Estimates, from a fitted model

ML-estimated Debye temperature Θ_D [K]:
NaYbSe0.8S1.2 247
TmSiRu3 335
EuAl2Pd0.05Ga1.95 299
TbSrPS 326
LaCu4As12 313
Sc5Sb9Ir6Rh3 247
CsSr3MnGa2N5 310
YRe2SiRu 289
AsPd 240
AuHf5Sb3 251
ZnI 140
TaTe0.5Se1.5 175
Mg3Te6Si2 187
PrSi2O 374
Ca3Ni15W 396
TaSiS2 335